Please note that all values here are machine-learned estimates of the indicated method's results, not actual calculations or measurements. Some random noise has been added.

The estimated r2SCAN data give the dopant segregation energy for one Cl atom in an interstitial position sitting between the amorphous Ca0.8Ge0.2O1.2 film and the SiGe(001) surface (remark: an idealized interface; a learned potential made the glass) as about -6.2 eV.
We report the estimated r2SCAN bulk-to-interface segregation energy for the Sc_i defect located at the Ge(001)/amorphous TiZrO4 boundary (remark: an idealized interface; a learned potential made the glass) as -4.7 eV.
For the relaxed work of separation (impurity left on the energetically preferred surface) of a film of Ni(111) on SnO2(100) (rutile structure) with O at a dose of 5.8e14 cm^-2 at the interface (remark: not checked against measurements), estimated r2SCAN yields 0.93 J/m².
Our estimated r2SCAN estimate of the solute segregation energy (energy with the dopant at its preferred interface site less that with it in the semiconductor) for the S interstitial placed at the Pb (fcc)-on-Si(001) interface (remark: an idealized interface) is -2.6 eV.
We consider the Ti interstitial at the interface that Si(001) forms with amorphous Sc0.9Al0.1O1.5 (remark: an idealized interface; a learned potential made the glass), for which the estimated r2SCAN interfacial segregation energy (energy at the preferred interface site, taking the semiconductor interior as zero) is -3.1 eV.
The interfacial work of separation (both surfaces relaxed, impurity retained by the one that binds it more strongly) for the Ag(001)/Sr-ended orthorhombic perovskite-type SrHfO3(010) stack with a sheet density of 1.4e15 B atoms per cm² between the layers (remark: this method failed a lab check: a work of adhesion's change between two substrates), according to estimated r2SCAN+rVV10, is about 1.42 J/m².
For reference, the estimated HSE06 pair binding energy (energy of the isolated neutral defects minus that of the neutral pair) for Na occupying one Si site directly beside Au at an interstitial site in SiC (P63mc) is 4.0 eV.
The estimated r2SCAN+rVV10 value of the relaxed separation work (lower of the values for leaving the impurity on the film or on the substrate) for K(110) on MgO(110) (rock salt structure) with a sheet density of 7.1e14 S atoms per cm² where the two meet (remark: this method failed a lab check: a work of adhesion's change between two substrates) is about 0.6 J/m².
Evaluating the interface segregation energy (lowest-energy interface site minus semiconductor bulk site) for W at an interstitial site at the interface of amorphous Sc0.9Al0.1O1.5 on Si(001) (remark: an idealized interface; a learned potential made the glass) with estimated r2SCAN gives 0.6 eV.
Estimated sequential binding energy (energy with which the preformed neutral cluster holds one further neutral interstitial) for a single Hf interstitial trapped by a single ZnV defect in Si (estimated HSE06): 3.34 eV.
Density functional theory with estimated r2SCAN puts the segregation energy (best interface site versus semiconductor bulk, negative values favour pile-up) for a substitutional S atom located at the Ge(110)/C49-TiSi2 boundary (remark: an idealized interface) at -2.86 eV.
This section concerns a single O vacancy immediately neighbouring Ta occupying one Y site in Y2O3, whose binding energy (separated minus paired, all defects neutral) in estimated HSE06 is -0.1 eV.
The estimated HSE06 result for the binding energy (neutral pair relative to its separate neutral parts, positive if bound) of Si with a single Na interstitial sitting right next to interstitial Hf is 0.77 eV.
For a single Si atom replacing O in the first coordination shell of a single Pd atom replacing Al in α-Al2O3 (remark: all defects neutral), the binding energy at the estimated HSE06 level of theory is 3.55 eV.
